Surrogate-model predictions

C2/c Cu₆Sn₅ (001)/Pm-3m VRh₃ (100) was studied in estimated r2SCAN+rVV10, where its work of separation W_sep equals 3.65 J/m^2.